A fitted model's guesses for materials that may not exist (not first-principles results)

[ML-r2SCAN+rVV10] La₄ScSeTe₂ (P2/m, monoclinic): interconnect figure of merit ρλ = 29 ×10⁻¹⁶ Ω m²
[ML-r2SCAN] CaLaP₂Pd₅ (Pmm2, orthorhombic): interconnect figure of merit ρλ = 31 ×10⁻¹⁶ Ω m²
[ML-r2SCAN] Au₂CuMg₂Ti₂Zn (Immm, orthorhombic): interconnect figure of merit ρλ = 17 ×10⁻¹⁶ Ω m²
[ML-r2SCAN] Al₂Cr₂TaTiV₆ (P4/mmm, tetragonal): interconnect figure of merit ρλ = 21 ×10⁻¹⁶ Ω m²
[ML-r2SCAN] Al₂CuGa₂GeNi₂Th (I4/mmm, tetragonal): interconnect figure of merit ρλ = 16 ×10⁻¹⁶ Ω m²
[ML-r2SCAN] Bi₃Co₂Hg₄Ta₃ (Cm, monoclinic): interconnect figure of merit ρλ = 49 ×10⁻¹⁶ Ω m²
[ML-r2SCAN] CoIr₄Pd₇ (P1̄, triclinic): interconnect figure of merit ρλ = 10 ×10⁻¹⁶ Ω m²
[ML-r2SCAN+rVV10] ZnSb3 (R-3m): interconnect figure of merit ρλ = 13 ×10⁻¹⁶ Ω m²
[ML-r2SCAN+rVV10] CuSbSe₃ (P2₁/m, monoclinic): interconnect figure of merit ρλ = 44 ×10⁻¹⁶ Ω m²
[ML-r2SCAN] GaLu₂Pt₆ (C2/m, monoclinic): interconnect figure of merit ρλ = 19 ×10⁻¹⁶ Ω m²
[ML-r2SCAN] Au₂HfLa (P4/mmm, tetragonal): interconnect figure of merit ρλ = 12 ×10⁻¹⁶ Ω m²
[ML-r2SCAN] InNiRhZn (P1, triclinic): interconnect figure of merit ρλ = 12 ×10⁻¹⁶ Ω m²
[ML-r2SCAN] Au3Pd3Zn2 (Pmmm): interconnect figure of merit ρλ = 15 ×10⁻¹⁶ Ω m²
[ML-r2SCAN] BaMg₂Sc (P4/mmm, tetragonal): interconnect figure of merit ρλ = 18 ×10⁻¹⁶ Ω m²
[ML-r2SCAN] Co₅FeNi₁₃W (P6̄2c, hexagonal): interconnect figure of merit ρλ = 12 ×10⁻¹⁶ Ω m²
[ML-r2SCAN+rVV10] PdScSi₃Te₄Y₇ (Imma, orthorhombic): interconnect figure of merit ρλ = 46 ×10⁻¹⁶ Ω m²